According to ML-r²SCAN+rVV10, the (01-12) surface of Mg3SeS2 (P-3m1) has an ionization energy of 5.34 eV.